Estimated by a model fitted to DFT

* bixbyite In2O3, substitutional Zr on the In site and Cl at a site normally held by O side by side: ML-estimated HSE06 binding energy (positive if they attract) (Cl_O(+1) + Zr_In(+1) → Cl_O–Zr_In(+2)) -0.59 eV
* β-Ga2O3, interstitial K next to interstitial O: ML-predicted HSE06 binding energy for K_i(+1) + O_i(+1) → K_i–O_i(+2) -0.12 eV
* alpha-Al2O3 (space group R-3c), Cr interstitial paired with a H_i interstitial: surrogate HSE06 (remark: shallow levels aren't counted) transition level for +4/+3 relative to the VBM 1.18 eV
* monoclinic HfO2, W_Hf-W_Hf pair: ML-HSE06 binding energy with the Fermi level at the conduction band's bottom -0.29 eV
* wurtzite GaN, W replacing a Ga atom paired with an extra, interstitial Fe atom: surrogate HSE06 (remark: shallow levels aren't counted) E(+1/0) − E_VBM 2.76 eV
* monoclinic ZrO2, W on the Zr site next to an extra, interstitial F atom: ML-estimated HSE06 reaction energy gain for W_Zr(+2) + F_i(0) → W_Zr–F_i(+2) -0.01 eV
* 4H-SiC, Mg in interstitial configuration in the +2 charge state: estimated r2SCAN rate-limiting migration barrier 2.41 eV